crystal  symmetry  functional  imaginary part of the interband dielectric function at 2 eV
Sc8Cu2Al intermetallic  #12  ML-DFT (r2SCAN)  16.2
Os2IrB6  Pmmn  ML-DFT (r2SCAN)  11.8